Calculated results with some random noise added

Calculations on La on Hf's site next to a vacancy of O in HfO2 (Pca21) with approximate HSE06 yield a binding energy (positive if they attract) (La_Hf(-1) + v_O(0) → La_Hf–v_O(-1)) of 0.24 eV.